Within ML-r2SCAN, Ca2Cu2Ba (space group C2/c) is found to have a L* of 82.1.
P4/mbm Mo3B2(100) on P21/m TiS3(001) was studied in ML-r2SCAN+rVV10, where its shortest interfacial contact distance equals 2.17 Å.
Mg2 N4 Sr1 W1 (space group I-42m) was studied in ML-r2SCAN, where its phonon free energy Fph(298 K) equals 43 meV/atom.
B2OTe2 (space group C2/m) was studied in ML-r2SCAN+rVV10 and r2SCAN, where its effective mass of the electron polaron equals 0.42 mₑ.